Estimates for ideal, clean interfaces

ML-predicted r2SCAN+rVV10 gives Be(0001) on B-ended AlB2(0001) (aluminium diboride structure) (remark: this method has passed no lab check, and failed one on pairs that react) a work of separation of 3.04 J/m².